{"compound": "Al13Fe3(11-20) surface", "space_group": "R3c, No. 161", "method": "ML-r²SCAN", "E_vac − EF [eV]": 4.27}